Machine-learning estimates, not calculations

ML-r²SCAN+rVV10 run on Cu3Ge(001) (Pmmn) covered by TaTe2(20-1) (C2/m) finished: work of separation (WoS) = 0.91 J/m^2
ML-r²SCAN+rVV10 run on Ti5Te4(110) (I4/m) covered by CuAu(001) (P4/mmm) finished: work of separation (WoS) = 1.55 J/m^2
ML-r²SCAN+rVV10 run on Im-3m Nb(100) on I4/mmm Ba2ZrO4(001) (remark: this method failed a lab check: work of separation) finished: work of separation (WoS) = 1.27 J/m^2
ML-r²SCAN+rVV10 run on CsPbF3(100) (Pm-3m) covered by Ni2B(110) (I4/mcm) (remark: this method failed a lab check: work of separation) finished: work of separation (WoS) = 1.08 J/m^2
ML-r²SCAN+rVV10 run on NiGe(001) (Pnma) covered by PtCoO2(01-12) (R-3m) finished: work of separation (WoS) = 2.01 J/m^2
ML-r²SCAN+rVV10 run on NaMgF3(010) (Pnma) covered by GeO2(100) (P42/mnm) finished: work of separation (WoS) = 0.39 J/m^2
ML-r²SCAN+rVV10 run on AgInO2(01-12) (R-3m) covered by TaC(100) (Fm-3m) (remark: this method failed a lab check: work of separation) finished: work of separation (WoS) = 2.14 J/m^2
ML-r²SCAN+rVV10 run on TiIr3(111) (Pm-3m) covered by Cr(111) (Im-3m) finished: work of separation (WoS) = 4.51 J/m^2
ML-r²SCAN+rVV10 run on Ni3P(110) (I-4) covered by MoB2(10-11) (R-3m) finished: work of separation (WoS) = 3.72 J/m^2
ML-r²SCAN+rVV10 run on R3m Sb2TeSe2(0001) on P21 Te2O5(001) finished: work of separation (WoS) = 0.26 J/m^2
ML-r²SCAN+rVV10 run on Ce(111) on ReB2(10−10) (rhenium diboride structure) (remark: this method has passed no lab check, and failed one on pairs that react) finished: interfacial cleavage energy = 4.17 J/m^2
ML-r²SCAN+rVV10 run on TiSi2(021) (Cmcm) covered by NbPd3(101) (I4/mmm) finished: work of separation (WoS) = 4.13 J/m^2
ML-r²SCAN+rVV10 run on ZrC(100) (Fm-3m) covered by Ir2P(111) (Fm-3m) finished: work of separation (WoS) = 3.41 J/m^2
ML-r²SCAN+rVV10 run on Pd(111) on KCl(110) (rock salt structure) (remark: this method failed a lab check: a work of adhesion's change between two substrates) finished: interfacial cleavage energy = 0.65 J/m^2
ML-r²SCAN+rVV10 run on Y2BiO2(001) (I4/mmm) covered by FeCo(110) (Pm-3m) finished: work of separation (WoS) = 2.75 J/m^2
ML-r²SCAN+rVV10 run on Cmcm ScGe(010) on Fm-3m TbAs(100) finished: work of separation (WoS) = 1.27 J/m^2
ML-r²SCAN+rVV10 run on KTbS2(0001) (R-3m) covered by Mo(110) (Im-3m) (remark: this method failed a lab check: work of separation) finished: work of separation (WoS) = 0.38 J/m^2
ML-r²SCAN+rVV10 run on HfO2(010) (Pbca) covered by Ag(110) (Fm-3m) (remark: this method failed a lab check: work of separation) finished: work of separation (WoS) = 0.9 J/m^2
ML-r²SCAN+rVV10 run on InGaAs2(112) (P-4m2) [zincblende (110)] covered by Na(100) (Im-3m) (remark: this method failed a lab check: work of separation) finished: work of separation (WoS) = 1.01 J/m^2
ML-r²SCAN+rVV10 run on Te(10-10) (P3121) covered by InVO4(010) (Cmcm) finished: work of separation (WoS) = 0.47 J/m^2
ML-r²SCAN+rVV10 run on CdS(10-10) (P63mc) covered by InSe(0001) (P-6m2) finished: work of separation (WoS) = 0.31 J/m^2
ML-r²SCAN+rVV10 run on Ni(111) on top of YVO4(110) (remark: this method failed a lab check: a work of adhesion's change between two substrates) finished: interfacial cleavage energy = 1.16 J/m^2
ML-r²SCAN+rVV10 run on Ta2Se(001) (P4/nmm) covered by Pd4Se(001) (P-421c) finished: work of separation (WoS) = 1.49 J/m^2
ML-r²SCAN+rVV10 run on TlInSe2(211) (I4/mcm) covered by Ag(100) (Fm-3m) (remark: this method failed a lab check: work of separation) finished: work of separation (WoS) = 0.94 J/m^2
ML-r²SCAN+rVV10 run on Cmcm TiSi2(010) on Cmc21 Cs2S3(010) (remark: this method failed a lab check: work of separation) finished: work of separation (WoS) = 1.04 J/m^2
ML-r²SCAN+rVV10 run on GeSb2Te4(0001) (R-3m) covered by Rb2TeCl6(111) (Fm-3m) finished: work of separation (WoS) = 0.22 J/m^2
ML-r²SCAN+rVV10 run on BaGeO3(001) (P212121) covered by Pd(111) (Fm-3m) (remark: this method failed a lab check: work of separation) finished: work of separation (WoS) = 0.95 J/m^2
ML-r²SCAN+rVV10 run on Ag2BaS2(0001) (P-3m1) covered by SiO2(100) (P43212) finished: work of separation (WoS) = 1.24 J/m^2
ML-r²SCAN+rVV10 run on TiN(100) (Fm-3m) covered by Cu(110) (Fm-3m) finished: work of separation (WoS) = 1.74 J/m^2
ML-r²SCAN+rVV10 run on Si3N4(10-10) (P63/m) covered by Bi2Al4O9(010) (Pbam) finished: work of separation (WoS) = 2.58 J/m^2
ML-r²SCAN+rVV10 run on RbSmS2(10-14) (R-3m) covered by Sn(110) (I41/amd) (remark: this method failed a lab check: work of separation) finished: work of separation (WoS) = 0.59 J/m^2
ML-r²SCAN+rVV10 run on F-43m DyNiSb(100) on I-42d CuAlTe2(001) finished: work of separation (WoS) = 1.94 J/m^2